| Compound | Space group | Functional | Elastic modulus [GPa] |
|---|---|---|---|
| CoLiSiO4 | C2 | ML-r2SCAN | 137 |
| CoGe8Te2 | P-3m1 | ML-r2SCAN | 82 |